These calculated values have been blurred a little, so none is exact.

We consider Te replacing Ge or Si at the interface between Si₀.₇₅Ge₀.₂₅ and the Si(110) substrate (1.19×10¹⁴ per cm²) (remark: the alloy is an ordered stand-in), for which the approximate DFT (r2SCAN) segregation energy (from the interior of Si) is about -0.13 eV.
Our approximate DFT (r2SCAN) estimate of the migration barrier (along [0 0 1]) for helium diffusing interstitially in HfSiO₄ (I4₁/amd, zircon-type, q=0) is about 0.22 eV.
Estimated segregation energy (from the interior of Ge) for Be in place of Ge or Si at the interface of Ge on Si(111) (1.95×10¹⁴ per cm²) (approximate hybrid DFT (HSE06)): about 0.25 eV.
For V_Al-C_Al in alpha-Al₂O₃ (R3̄c) (remark: C_Al–v_Al(-5) may not be converged; the host may rearrange around C_Al–v_Al(-7); C_Al–v_Al(-7) may not be converged), the transition level below conduction band (-5/-7) expected from approximate hybrid DFT (HSE06) is about 0.86 eV.
The binding energy (positive if they attract) (between neutral defects) for Fᵢ-Ti_Si in 4H-SiC (P6₃mc), according to approximate hybrid DFT (HSE06), is about 0.62 eV.
This section concerns V_Sc-V_O in cubic Sc₂O₃, whose binding energy (positive if they attract) (between neutral defects) in approximate hybrid DFT (HSE06) is about 6.31 eV.
